Hf2Pt2AlSb (space group I-42d), Pt migration by the interstitial mechanism, charge: 2, path: the easiest | ML-r²SCAN+rVV10 on a learned potential's paths | migration barrier: 1.32 eV
BeZn2SiAg2Se2S4 (space group No. 82), Zn diffusion via vacancies, ion charge: 1, path: the easiest | ML-HSE06 on a learned potential's paths | migration barrier: 0.82 eV